Q: What does ML-r²SCAN+rVV10 shifted to the HSE06 gap give for TiSeSBr2 [C2/m, monoclinic]?
A: The birefringence at 589 nm is 0.68.

Q: What does ML-r²SCAN give for NbSi [P213]?
A: The unscreened plasma energy of free electrons is 4.10 eV.

Q: What does ML-HSE06 give for BiAlTe3 (bismuth aluminum telluride) [P21/m, monoclinic]?
A: The estimated least direct gap with spin-orbit coupling is 0.46 eV.

Task: estimate the ML-r²SCAN result for Mg4ClNiSi2 [P-6m2].
Answer: reflectance (dip in reflectance) 41.9 %